Read every value below as a machine-learned estimate of what the stated method would give, not as a calculation or measurement. Some random noise has been added.

Using ML-predicted HSE06, we find that the pairwise binding energy for a pair of adjacent defects in zinc-blende BAs comprising one Se atom in place of a host As atom and an extra C atom between lattice sites (remark: all defects neutral) is 1.2 eV.
Question: For one Li atom in place of a host Ge atom in the first coordination shell of Ru at an interstitial site in SiGe (F-43m), what is the pair stabilization energy (energy saved by combining two neutral defects into a neutral complex) in ML-predicted HSE06? Answer: 2.0 eV.
When an extra Ta atom between lattice sites trapped by a vacancy with one As on neighbouring lattice sites in Si is treated with ML-predicted HSE06, the interstitial detachment energy (cost of moving the added interstitial far from the cluster, all species neutral) is about 3.0 eV.
Modelling the YAs (rock salt)/SiGe(001) interface with the Li_i defect (remark: an idealized interface) with ML-predicted r2SCAN, one finds that the minimum segregation energy (interface minus semiconductor interior, at the most favourable site) is about -0.7 eV.
The relaxed separation energy per unit area for In(101) on ScPO4(100) (zircon structure) with 1.2e15 Mn atoms per square centimetre trapped beneath the film (remark: this method failed a lab check: a work of adhesion's change between two substrates), according to ML-predicted r2SCAN+rVV10, is 0.31 J/m2.
